ML-r2SCAN + SOC predicts that NaSrTbBr6 (P-31c, no. 163) has a conduction-band spin-splitting coefficient α of 0.0000 eV Å.
ML-r2SCAN + SOC predicts that K3Ac2(AsO4)3 (C2/c, no. 15) has a conduction-band spin-splitting coefficient α of 0.0000 eV Å.
ML-r2SCAN + SOC predicts that Ba4Ta2O9 (P-3m1, no. 164) has a conduction-band spin-splitting coefficient α of 0.0000 eV Å.
ML-r2SCAN + SOC gives K2Na3V5O10F10 (Imm2, no. 44) a conduction-band spin-splitting coefficient α of 0.0456 eV Å.
ML-r2SCAN + SOC gives K2Rb3LiGdInCl12 (P-1) a conduction-band spin-splitting coefficient α of 0.0000 eV Å.
ML-r2SCAN + SOC predicts that BaMg8As6 (R-3, no. 148) has a conduction-band spin-splitting coefficient α of 0.0000 eV Å.
ML-r2SCAN + SOC predicts that gallium(III) sulfide (R-3, no. 148) has a conduction-band spin-splitting coefficient α of 0.0000 eV Å.
ML-r2SCAN + SOC gives K2PoOF4 (Cmcm, no. 63) a conduction-band spin-splitting coefficient α of 0.0000 eV Å.
ML-r2SCAN + SOC predicts that Ba2SrBi2 (Ibam, no. 72) has a conduction-band spin-splitting coefficient α of 0.0000 eV Å.
ML-r2SCAN + SOC gives Ba3Zn5Sc2O11 (F-43m, no. 216) a conduction-band spin-splitting coefficient α of 0.0503 eV Å.
ML-r2SCAN + SOC predicts that CsSc(SeO4)2 (P1, no. 1) has a conduction-band spin-splitting coefficient α of 0.0695 eV Å.
ML-r2SCAN + SOC predicts that Cs3AlTe3 (C2/m, no. 12) has a conduction-band spin-splitting coefficient α of 0.0000 eV Å.